Rough figures, taken from calculations and perturbed at random

{"formula": "monoclinic HfO2", "case": "Ca on the Hf sublattice and the S_O substitutional defect on neighbouring sites", "xc": "approximate HSE06", "remark": "the host may rearrange around Ca_Hf–S_O(+6); Ca_Hf–S_O(+6) may not be converged; the host may rearrange around Ca_Hf(0); S_O(+8) may not be converged", "equilibrium binding energy at the host's own trapped hole's level [eV]": 1.42}
{"formula": "α-Al2O3", "case": "C on O's site next to interstitial H", "xc": "approximate HSE06", "remark": "the host may rearrange around C_O–H_i(-3)", "binding energy (Fermi level at the conduction band's bottom) [eV]": -0.37}
{"formula": "wurtzite GaN", "case": "Mn on Ga's site next to interstitial N", "xc": "approximate HSE06", "binding energy at E_F = the conduction band's bottom [eV]": 0.95}
{"formula": "silicon", "case": "complex of an As_Si substitution and an extra, interstitial chlorine atom", "xc": "approximate HSE06", "pair binding energy at total charge +2 [eV]": -0.35}
{"formula": "bixbyite In2O3", "case": "Sn_In-F_i pair", "xc": "approximate HSE06", "remark": "F_i can rearrange into a lower defect", "binding energy (positive if they attract) (Sn_In(+1) + F_i(-1) → Sn_In–F_i(0)) [eV]": 0.59}
{"formula": "β-Ga2O3", "case": "O monovacancy and substitutional Si on the Ga site on neighbouring sites", "xc": "approximate HSE06", "charge-neutral pair binding energy [eV]": -0.77}
{"formula": "Hf0.5Zr0.5O2 in hafnia's polar orthorhombic form, with Hf and Zr in alternate (001) planes", "case": "Si occupying one Hf site directly beside a vacancy left by a missing Hf atom", "xc": "approximate HSE06", "remark": "Si_Hf–v_Hf(-4) may not be converged; v_Hf can rearrange into a lower defect", "complex binding energy for total charge -4 [eV]": 1.72}
{"formula": "monoclinic ZrO2", "sg": "P21/c", "case": "O vacancy paired with one La atom in place of a host Zr atom at nearest-neighbour distance", "xc": "approximate HSE06", "charge-conserving binding energy for La_Zr(-1) + v_O(+1) → La_Zr–v_O(0) [eV]": 0.66}